* a-Zr0.32Si0.3Hf0.2Al0.18O1.91: ML-r2SCAN (remark: a learned potential made the glass) static dielectric constant ε0 12.3
* a-Si0.72Al0.2Zn0.08O1.82: ML-r2SCAN (remark: a learned potential made the glass) static dielectric constant ε0 4.78
* a-Co0.41Ni0.29Si0.16H0.14 (density 2.098 g/cm³): ML-r2SCAN (remark: a learned potential made the glass) static dielectric constant ε0 14.8
* amorphous silicon boron calcium oxynitride (B/(Si+B+Ca) = 0.22, Ca/(Si+B+Ca) = 0.06, N/(N+O) = 0.62): ML-r2SCAN (remark: a learned potential made the glass) static dielectric constant ε0 6.87
* a-Ti0.62Ta0.38O2.19: ML-r2SCAN (remark: a learned potential made the glass) static dielectric constant ε0 25.4
* amorphous lanthanum aluminum hafnium zirconium oxynitride (Al/(La+Al+Hf+Zr) = 0.22, Hf/(La+Al+Hf+Zr) = 0.18, Zr/(La+Al+Hf+Zr) = 0.17, N/(N+O) = 0.25): ML-r2SCAN (remark: a learned potential made the glass) static dielectric constant ε0 21.9
* a-Si0.55Y0.28B0.17O1.78: ML-r2SCAN (remark: a learned potential made the glass) static dielectric constant ε0 7.37
* a-Se0.38Si0.3In0.25Ge0.07: ML-r2SCAN (remark: a learned potential made the glass) static dielectric constant ε0 18.5
* a-Zn0.73Ga0.15Sn0.12O1.195: ML-r2SCAN (remark: a learned potential made the glass) static dielectric constant ε0 13.1
* a-Se0.51As0.18Ge0.16Ag0.15: ML-r2SCAN (remark: a learned potential made the glass) static dielectric constant ε0 15.3
* a-Ta0.67Sc0.26Hf0.07O2.21: ML-r2SCAN (remark: a learned potential made the glass) static dielectric constant ε0 19.0
* a-Se0.67As0.24Ge0.09: ML-r2SCAN (remark: a learned potential made the glass) static dielectric constant ε0 9.5
* amorphous yttrium silicon oxynitride (Si/(Y+Si) = 0.3, N/(N+O) = 0.5): ML-r2SCAN (remark: a learned potential made the glass) static dielectric constant ε0 17.9
* a-Hf0.53B0.41P0.06O1.82: ML-r2SCAN (remark: a learned potential made the glass) static dielectric constant ε0 11.0
* amorphous Ga47Fe35Pb18 oxide: ML-r2SCAN (remark: a learned potential made the glass) static dielectric constant ε0 14.5
* a-In0.71Si0.29O1.65: ML-r2SCAN (remark: a learned potential made the glass) static dielectric constant ε0 12.3
* amorphous hafnium silicon zirconium oxynitride (Si/(Hf+Si+Zr) = 0.34, Zr/(Hf+Si+Zr) = 0.07, N/(N+O) = 0.38): ML-r2SCAN (remark: a learned potential made the glass) static dielectric constant ε0 16.8
* a-Ta0.63Y0.3Al0.07O2.13: ML-r2SCAN (remark: a learned potential made the glass) static dielectric constant ε0 18.0
* amorphous silicon magnesium oxynitride (Mg/(Si+Mg) = 0.28, N/(N+O) = 0.5): ML-r2SCAN (remark: a learned potential made the glass) static dielectric constant ε0 8.1
* amorphous B65Si35 oxynitride with 38% N: ML-r2SCAN (remark: a learned potential made the glass) static dielectric constant ε0 4.41
* amorphous Ta35Ge17Se48: ML-r2SCAN (remark: a learned potential made the glass) static dielectric constant ε0 17.1
* a-As0.51Sb0.23Ta0.23Se0.03: ML-r2SCAN (remark: a learned potential made the glass) static dielectric constant ε0 22.4
* a-Zr0.62Ta0.3Sc0.08O2.11: ML-r2SCAN (remark: a learned potential made the glass) static dielectric constant ε0 22.3
* a-Sn0.56W0.2Al0.17Zn0.07O2.05: ML-r2SCAN (remark: a learned potential made the glass) static dielectric constant ε0 13.2